Learned estimates of DFT results for real and hypothetical materials (not calculations):

Compound & Space group & System & Method & Remark & Result \\
\hline
barium titanium nitride BaTiN2 & P4/nmm & - & ML-DD-r2SCANH with spin-orbit coupling & - & predicted bandgap 1.89 eV \\
CaAcAl3O7 & P21 & - & ML-r²SCAN & - & effective mass of electrons 0.45 m_0 \\
single-layer PtS2 on a Sn(101) electrode & - & - & ML-r2SCAN+rVV10 & - & unrelaxed separation energy per unit area 0.48 J m⁻² \\
melt-quenched amorphous 79.1SnO2·13Ga2O3·7.9WO3 & - & - & ML-r2SCAN+rVV10 & a learned potential made the glass & volumetric mass density 6.38 g/cm3 \\
HgMgP14 & Pnma & Ge on P's site & ML-HSE & further charges may be stable & trap level E_t − E_v (0/-1) 0.65 eV \\
melt-quenched amorphous Sn13Ge50Se37 & - & - & ML-r2SCAN+rVV10 & a learned potential made the glass & energy of formation -0.09 eV per atom \\
InN8P7 & F-43m & neutral N vacancy defect (v_N), N-rich regime & ML-r²SCAN & - & E_f 1.98 eV \\
cesium potassium strontium fluoride CsK3Sr3F10 & P-421m & - & ML-r²SCAN & - & effective mass of a hole (m*_h) 10.7 m_0 \\
In2OP2Zn & Fmm2 & temperature: 300 K & ML-r²SCAN & - & isotopically pure lattice thermal conductivity 7.4 W/m·K \\
HgBO3 & P21/c & - & ML-r2SCAN, quasi-harmonic to first order & - & α_V/3 at room temperature (r2SCAN) 6.1 ppm/K \\
largely disordered Ru3Sr on amorphous HfO2 with 7 O/nm² between them & - & - & ML-r²SCAN & a learned potential made the glass; this method failed a lab check & eWF 3.89 eV \\
film of TiTc on HfO2 & - & - & ML-r²SCAN & a learned potential made the glass & unrelaxed interfacial separation energy per unit area 3.31 J m⁻² \\